Learned estimates of DFT results for materials that may not exist.

We ran ML-r2SCAN on NiCu$_8$CaTeO (P$\bar{3}$m1) and found that its ε″(633 nm) is 16.3.

We ran ML-r2SCAN on GaAu$_3$Sr$_2$ (Pmm2) and found that its ε″(633 nm) is 8.9.